Surrogate-model predictions

At the ML-HSE06 level, the Nb_Si-Na_i complex in α-quartz SiO2 (P3221) (remark: shallow levels aren't counted) shows a thermodynamic +2/+1 level above the valence band of 3.43 eV.
At the surrogate HSE06 level, a nearest-neighbor pair of Zn in place of one In atom and B at an In site in bixbyite In2O3 (remark: shallow levels aren't counted) shows a position of the +1/0 level above the VBM of 0.74 eV.
According to estimated HSE06, P substituting for O as a nearest neighbour of a single Be atom replacing Zr in monoclinic ZrO2 (remark: shallow levels aren't counted) has a transition level above valence band (+7/+5) of 0.62 eV.
According to ML-predicted HSE06, a nearest-neighbor pair of tellurium at a nitrogen site and boron in place of one gallium atom in wurtzite GaN (P63mc) (remark: shallow levels aren't counted) has a +3/+2 level, VBM-referenced of 0.09 eV.
At the ML-predicted HSE06 level, the Ti_Si-Fe_i pair in zircon-type HfSiO4 (remark: shallow levels aren't counted) shows a transition level for +1/0 relative to the VBM of 3.89 eV.
At the ML-predicted HSE06 level, W on the Al site next to an Al vacancy in α-Al2O3 (remark: shallow levels aren't counted) shows a ε(-1/-2) referenced to the valence band edge of 4.71 eV.
According to surrogate HSE06, the 1NN complex of a single Hf atom replacing W with Mn at a site normally held by W in tungstenite (WS2) (P63/mmc) (remark: shallow levels aren't counted) has a 0/-1 charge-state transition energy above the VBM of 0.23 eV.
According to ML-estimated HSE06, Ag substituting for Hf paired with the Hf vacancy in HfO2 (Pca21) (remark: shallow levels aren't counted) has a -1/-2 thermodynamic level (from VBM) of 1.69 eV.
At the estimated HSE06 level, Mo replacing a Ga atom beside a Ge atom occupying a Ga site in zinc-blende GaSb (remark: shallow levels aren't counted) shows a +2/+1 ionization level above the VBM of 0.16 eV.
At the ML-predicted HSE06 level, a Cl_i interstitial next to a sodium atom at an interstitial site in zircon-type ZrSiO4 (remark: shallow levels aren't counted) shows a 0/-2 charge-state transition energy above the VBM of 6.17 eV.
At the ML-predicted HSE06 level, Te at a site normally held by O in the first coordination shell of Al substituting for Ge in quartz-type GeO2 (remark: shallow levels aren't counted) shows a thermodynamic charge transition level (+4/+3) from the valence band of 0.55 eV.
At the ML-estimated HSE06 level, C on La's site next to Sn on La's site in rhombohedral LaAlO3 (remark: shallow levels aren't counted) shows an energy of the +3/+2 transition above the valence band top of 0.3 eV.
According to estimated HSE06, a Co_C substitution paired with an extra, interstitial nitrogen atom in 4H-SiC (P63mc) (remark: shallow levels aren't counted) has a transition level above valence band (-1/-2) of 2.77 eV.
At the ML-HSE06 level, Ca substituting for Ga paired with an extra, interstitial F atom in β-Ga2O3 (remark: shallow levels aren't counted) shows a 0/-1 level relative to the VBM of 1.23 eV.
According to ML-HSE06, Ga on P's site next to Mg on In's site in zinc-blende InP (F-43m) (remark: shallow levels aren't counted) has a ε(-1/-2) − E_V of 1.29 eV.
At the ML-HSE06 level, a F_i interstitial beside Sn on the C site in C (Fd-3m) (remark: shallow levels aren't counted) shows a 0/-1 charge-state transition energy above the VBM of 1 eV.
According to estimated HSE06, the nearest-neighbour pair of one Cl atom in an interstitial position and one C atom in place of a host O atom in B4 ZnO (remark: shallow levels aren't counted) has a thermodynamic charge transition level (+3/+2) from the valence band of 0.31 eV.
According to estimated HSE06, one Sb atom in place of a host Ge atom in the first coordination shell of Na at an interstitial site in germanium (remark: shallow levels aren't counted) has a +2/0 charge-state transition energy above the VBM of 0.62 eV.
According to ML-HSE06, S at a site normally held by N adjacent to one Ca atom in place of a host Si atom in β-Si3N4 (remark: shallow levels aren't counted) has a 0/-1 charge-state transition energy above the VBM of 1.4 eV.
At the ML-predicted HSE06 level, the nearest-neighbour pair of a vacancy left by a missing O atom and the Mo-on-Si substitution in orthorhombic Si2N2O (remark: shallow levels aren't counted) shows a transition level above valence band (0/-1) of 4.31 eV.
At the ML-predicted HSE06 level, a nearest-neighbor pair of a zirconium vacancy and a lanthanum atom occupying a zirconium site in HfZrO4 (Pc) (an ordered alloy) (remark: shallow levels aren't counted) shows a transition level above valence band (-2/-3) of 1.88 eV.
At the ML-predicted HSE06 level, a B atom occupying a Ga site paired with Ba replacing a Ga atom in zinc-blende GaAs (remark: shallow levels aren't counted) shows a transition level above valence band (+1/0) of 0.2 eV.
At the surrogate HSE06 level, the nearest-neighbour configuration of N substituting for B and Re at a site normally held by B in bulk hexagonal BN (remark: shallow levels aren't counted) shows an energy of the +1/0 transition above the valence band top of 2.81 eV.